Estimates, from a fitted model

Columns: ML-estimated forbidden gap [eV]; ML-estimated α_L [ppm/°C]; ML-estimated bulk modulus [GPa]
RbPbBrCl₂: 2.93 29.3 19.1
Er₁.₅Al₀.₅O₂Se: 3.20 10.5 122
LiV₂AsS₁₀: 1.38 20.1 20.7
LiScSe₂: 2.17 18.3 47.6
Ba₃Li₃As₅Te₃: 0.93 18.0 35.1
Li₄IrO₄ (C2/m, monoclinic): 1.00 18.4 71
Cs4TeIn3S7: 2.67 23.0 20.9
KCl₀.₁₆Br₀.₈₄ (Fm3̄m, cubic): 7.14 39.2 15.9
FeSb₆Br₃O₁₈: 2.47 10.2 71
Pb₀.₁₇Zn₀.₈₃O: 3.03 6.9 106
SrCaTa₂O₇: 4.04 9.8 126
BiFe0.972Cu0.028O3: 2.25 8.6 101
CaSi₀.₉Ir₀.₁F₆: 4.11 24.6 14.1
CsInSn1.99Ge0.01S6: 2.50 14.6 22.7
Mg₀.₈₅Ni₀.₁₅O: 4.66 11.4 165
La₂SnS₅: 1.50 13.7 77
Rb₂Eu₂Sb₂S₉: 1.52 19.9 26.5
In₂Se₂.₉₁S₀.₀₉: 1.72 12.0 32.6
Hf(SnO₂)₂ (P4₂/mbc, tetragonal): 2.44 9.1 58
Cs3Zn3FeI11: 2.84 27.0 12.6
Bi₂SeI₆: 1.53 27.7 14.1
FeZr₄S₈: 0.54 12.2 68
AgAlSnS₄: 2.32 8.8 37.2
CsPt₀.₉Pd₀.₁C₂: 2.17 16.9 38.2
Zn₀.₈₄S₀.₈₅Ga₀.₁₆As₀.₁₅: 2.59 8.2 71
Al₀.₉₁B₀.₀₉N: 5.86 4.6 216
MoPdF₈: 2.62 23.4 20.7
NaYSiS4 (P21): 3.59 15.2 35.9
NaCa2H3O6: 4.36 20.4 51
KEr₇S₁₁: 2.31 10.8 68
CsBa2Ta3O10: 3.62 11.0 91
CsCa2Ta0.15Nb2.85O10 (Pna21): 3.70 9.5 93